Estimates, from a fitted model

compound | ML-estimated band gap energy [eV]
CrGe4Te8 | 0.25
V$_{0.8}$P$_{0.2}$AgHgO$_{4}$ | 2.49
Cs$_{2}$Cd$_{3}$Te$_{3.95}$S$_{0.05}$ | 2.44
InAs$_{0.73}$P$_{0.27}$ | 0.60
Ca$_{0.25}$Ba$_{0.75}$S | 3.68
Fe$_{3}$H$_{7}$O$_{8}$ | 2.66
Al$_{2}$Si$_{0.95}$Ge$_{0.05}$O$_{5}$ | 8.85
monoclinic AlI$_{3}$Br$_{6}$ [C2/c] | 1.88
Cr$_{3}$Nd$_{2}$O$_{13}$TeZn$_{2}$ | 2.35
Zn$_{2}$PdO$_{3.4}$N$_{0.6}$ | 1.89
NbAg$_{3}$Se$_{4}$ | 2.05
ZnS0.05Se0.95 | 2.66
GaBi$_{5}$S$_{2}$O$_{7}$ | 2.08
ScAgIn$_{2}$Se$_{0.05}$S$_{5.95}$ | 1.58
K$_{3}$Er$_{3}$GeS$_{8}$ | 2.90
K$_{2}$Bi$_{8}$Te$_{13}$ | 0.21
ScClO | 5.73
LiBr$_{0.27}$Cl$_{0.73}$ | 8.18
Zn$_{0.9}$Ga$_{0.1}$P$_{0.05}$Se$_{0.95}$ | 2.38
SnH$_{2}$CO$_{3}$ | 3.80
Ag0.2Li0.8TmF4 | 6.49
Ta2Zn4O9 | 4.26
Mg$_{1.04}$Ni$_{0.03}$Ga$_{1.94}$O$_{4}$ | 4.96
NaPrS2 | 3.33